Estimates, from a fitted model

Columns: ML-estimated elastic modulus E [GPa]; ML-estimated bulk modulus [GPa]; ML-estimated energy of formation [eV/atom]
neodymium digermanate = 148 130 -2.90
Zr2V3C3O2 = 300 230 -1.47
Nb0.29Ti0.71N = 444 290 -1.65
Ba0.92Ni4Sb6.52Sn5.48 = 116 90 -0.33
Y2Cd3C3O12 = 97 110 -2.18
Tb2PrFe12Sn12 = 140 100 -0.24
Sm2BaFe2O7 (space group No. 139) = 184 150 -2.89
Ti0.84W0.16C = 493 260 -0.86
Gd3Si4Ag4 = 139 100 -0.52
AlNi2Mo2N3 = 247 230 -0.48
Fe3.48Ge0.52N0.86 = 197 170 -0.11
Pt2MnC = 175 210 -0.22
Hf0.8Ta0.2B2 = 535 260 -1.02
RbSi8 = 128 80 -0.07
Nb0.2Hf0.8C0.97 = 470 250 -1.03
Eu2SnZn9 = 89 58 -0.35